Surrogate-model predictions

We ran estimated r2SCAN+rVV10 on cubic SrTl(100) on cubic RbCaF₃(100) (remark: this method failed a lab check: work of separation) and found that its work of separation is 0.53 J/m².
When cubic LuRh₂(100) on rhombohedral ZnSnF₆(011̄2) is calculated with estimated r2SCAN+rVV10 (remark: this method failed a lab check: work of separation), the work of separation is 3.43 J/m².